These calculated values have been blurred a little, so none is exact.

For reference, the approximate r2SCAN+rVV10 with HSE06 band edges φBn for Pm-3m ErMg(111) on P63/mmc InSe(0001) (remark: this method failed a lab check: a barrier's change between two metals on one substrate; 4f levels left out) is about 0.8 eV.
Entry for Pd(001) on BaO-ended BaZrO3(001) (cubic perovskite structure): approximate r2SCAN+rVV10 with HSE06 band edges φBn = about 1.8 eV.
In the approximate r2SCAN with HSE06 band edges description of a VPd2/AlAs(110) Schottky contact (remark: this method failed its lab check), the φBn is about 0.8 eV.
For scheelite-structured LiYF4(112) covered by CuZn(110), we find the approximate r2SCAN+rVV10 with HSE06 band edges φBn to be about 4.4 eV.
Here the φBn for a Pb/InAlP2(110) Schottky contact (remark: this method failed a lab check: a barrier's change between two contacts on one III–V crystal; this method failed a lab check: a barrier's change between two nitrides or other such compounds on Si or Ge) is given by approximate r2SCAN with HSE06 band edges as about 1.42 eV.
Our approximate r2SCAN with HSE06 band edges estimate of the φBn for a Nb3Ge/ZnS(110) Schottky contact (remark: this method failed its lab check) is about 1.3 eV.
The value we adopt for the approximate r2SCAN+rVV10 with HSE06 band edges φBn of the TiAl3(101)/HgCdTe2(001) [zincblende (100)] interface (remark: this method failed a lab check: a barrier's change between two metals on one substrate) is -0.23 eV.
Density functional theory with approximate r2SCAN with HSE06 band edges puts the φBn for a LaPb3/Si(110) Schottky contact (remark: this method failed its lab check) at about 0.4 eV.
The φBn that approximate r2SCAN with HSE06 band edges assigns to an Ir2Si/Si(110) Schottky contact, with interfacial Al (remark: this method failed its lab check) is about 0.84 eV.
What does approximate r2SCAN+rVV10 with HSE06 band edges give for the φBn of the Sm(0001)/CdAs2O6(10-11) interface (remark: this method failed a lab check: a barrier's change between two metals on one substrate; 4f levels left out)? about 0.12 eV.
Approximate r2SCAN with HSE06 band edges | a PtAl2/H-terminated diamond(111) Schottky contact (remark: this method failed its lab check) | φBn | 5.01 eV
